Approximate values from a learned model for real and hypothetical materials:

Crystal, Space group, Theory, Remark, Predicted bandgap [eV]
Be3SiAsSe2F3, "Fmm2, orthorhombic", ML-HSE, -, 3.0
W6PoSe6S5, "P31m, trigonal", ML-HSE, -, 0.9
Mg3Si2P6, "R3m, rhombohedral", ML-G0W0 with spin-orbit coupling, -, 1.4
Pd2CaClF7, "P4/mmm, tetragonal", ML-HSE, -, 0.3
NbPO5, P42/m, ML-DD-RSH-CAM with spin-orbit coupling, -, 6.0
CuNaRb2SbBr7, "Pbam, orthorhombic", ML-HSE, -, 2.2
Sc2Be9N8, "P63/mmc, hexagonal", ML-HSE, -, 2.5
AgNaRb2S2, "Ibam, orthorhombic", ML-HSE, -, 2.6
Pu3ScRb4S8, "R-3m, rhombohedral", ML-HSE, -, 2.2
Cu2LaSr3O8, "Amm2, orthorhombic", ML-HSE, -, 0.0
Sr2La9MgSc15Ag4Sn3, P-3m1, ML-HSE, -, 0.0
RuBiSr2O6, "C2/m, monoclinic", ML-HSE, -, 1.7
V2Ho10Y2S19, "P-3m1, trigonal", ML-HSE, 4f levels left out, 0.6
Ga2Na2GeSe6, "Fdd2, orthorhombic", ML-DD-RSH-CAM with spin-orbit coupling, -, 3.5
NbK2O3F, "I4mm, tetragonal", ML-HSE, -, 3.1
MoZn4Al2P2N20, "Aem2, orthorhombic", ML-evGW0, -, 3.5